Learned estimates of DFT results for possibly hypothetical materials

We ran ML-r²SCAN+rVV10 with HSE06 band edges on the rhombohedral B6P(0001)/tetragonal MgF2(110) heterojunction and found that its ΔEv (B6P relative to MgF2) is 5.1 eV.

When P63/mmc BN(0001) on F-43m BeS(110) is calculated with ML-r²SCAN+rVV10 with HSE06 band edges, the ΔEv (BN relative to BeS) is 0.4 eV.

When the orthorhombic Sb2Se3(100)/trigonal Ba3MgNb2O9(11-20) heterojunction is calculated with ML-r²SCAN+rVV10 with HSE06 band edges, the ΔEv (Sb2Se3 relative to Ba3MgNb2O9) is 2.0 eV.

When F-43m AlAs(111)B on F-43m SiC(111)A, fit 3 is calculated with ML-r²SCAN+rVV10 with HSE06 band edges, the ΔEv (AlAs relative to SiC) is 0.5 eV.

We ran ML-r²SCAN+rVV10 with HSE06 band edges on Fm-3m Li2Te(110) on Pnma SrZnO2(001) and found that its ΔEv (Li2Te relative to SrZnO2) is 1.7 eV.

When the cubic Ge(110)/tetragonal Ca4P2O(001) heterojunction is calculated with ML-r²SCAN+rVV10 with HSE06 band edges, the ΔEv (Ge relative to Ca4P2O) is 1.2 eV.

We ran ML-r²SCAN+rVV10 with HSE06 band edges on the cubic Si(111)/hexagonal CaP(10-10) heterojunction and found that its ΔEv (Si relative to CaP) is 0.0 eV.

When the orthorhombic InS(100)/cubic BAs(110) heterojunction is calculated with ML-r²SCAN+rVV10 with HSE06 band edges, the ΔEv (InS relative to BAs) is -1.5 eV.